compound; functional; remark; Φ_Bn [eV]
InGaAs2(001) with an Au2Bi overlayer; ML-r2SCAN with HSE06 band edges; this method failed a lab check; 0.04
YRh5 on AlN(0001); ML-r2SCAN with HSE06 band edges; this method failed a lab check; 3.04
GaAs(100) with a VGe2 overlayer; ML-r2SCAN with HSE06 band edges; this method failed a lab check; 0.66
PtTe on 4H-SiC(0001); ML-r2SCAN with HSE06 band edges; this method failed a lab check; 1.20
GaN(10-10) with a Zr2Cu overlayer; ML-r2SCAN with HSE06 band edges; this method failed a lab check; 0.69
6H-SiC(000-1) with a Co overlayer; ML-r2SCAN with HSE06 band edges; this method failed a lab check; 1.15
AuIn2 on Ge(111); ML-r2SCAN with HSE06 band edges; this method failed a lab check; 0.70
Si(100) with a Sc2Sb overlayer; ML-r2SCAN with HSE06 band edges; this method failed a lab check; 0.11
ZnS(110) with a Hf5Ga3 overlayer; ML-r2SCAN with HSE06 band edges; this method failed a lab check; 0.96
β-Ga2O3(001) with a Zr3Cu4Si2 overlayer; ML-r2SCAN with HSE06 band edges; this method failed a lab check; 0.00
V3Rh on GaN(000-1); ML-r2SCAN with HSE06 band edges; this method failed a lab check; 1.08
GaN(000-1) with an YZn3 overlayer; ML-r2SCAN with HSE06 band edges; this method failed a lab check; 0.81
4H-SiC(000-1) with a ScGa overlayer; ML-r2SCAN with HSE06 band edges; this method failed a lab check; 1.27
4H-SiC(000-1) with a NiBi2 overlayer; ML-r2SCAN with HSE06 band edges; this method failed a lab check; 1.33
3C-SiC(110) with a RhGa overlayer; ML-r2SCAN with HSE06 band edges; this method failed a lab check; 0.78
Si(100) with a W5Si3 overlayer, with interfacial Be; ML-r2SCAN with HSE06 band edges; this method failed a lab check; 0.56
Ge(111) with a LaIr2 overlayer; ML-r2SCAN with HSE06 band edges; this method failed a lab check; 0.51
AlN(10-10) with a WIr3 overlayer; ML-r2SCAN with HSE06 band edges; this method failed a lab check; 3.04
O-terminated diamond(110) with a TiAl overlayer; ML-r2SCAN with HSE06 band edges; this method failed a lab check; 3.17
VB2 on SiGe(001); ML-r2SCAN with HSE06 band edges; this method failed a lab check; 0.69
4H-SiC(000-1) with a LuB2 overlayer; ML-r2SCAN with HSE06 band edges; this method failed a lab check; 1.08
Si(111) with a PtSn overlayer, with interfacial Sb; ML-r2SCAN with HSE06 band edges; this method failed a lab check; 0.53
Si(110) with a TiNi3 overlayer, with interfacial Se; ML-r2SCAN with HSE06 band edges; this method failed a lab check; 0.37
AlGaN2(000-1) with a Ti3Cu4 overlayer; ML-r2SCAN with HSE06 band edges; this method failed a lab check; 1.40
GaN(000-1) with a LaGe overlayer; ML-r2SCAN with HSE06 band edges; this method failed a lab check; 1.09
AlP(001) with a NbN overlayer; ML-r2SCAN with HSE06 band edges; this method failed a lab check; 0.80
YIr on GaP(001); ML-r2SCAN with HSE06 band edges; this method failed a lab check; 0.88
AlSb(110) with a V3Pd overlayer; ML-r2SCAN with HSE06 band edges; this method failed a lab check; 0.87
AlGaN2(000-1) with a CuS overlayer; ML-r2SCAN with HSE06 band edges; this method failed a lab check; 2.93
β-Ga2O3(100) with a LaIr5 overlayer; ML-r2SCAN with HSE06 band edges; this method failed a lab check; 0.36
ZnSe(110) with a Ta3B4 overlayer; ML-r2SCAN with HSE06 band edges; this method failed a lab check; 0.78
GaN(0001) with a Ca5Au2 overlayer; ML-r2SCAN with HSE06 band edges; this method failed a lab check; 0.90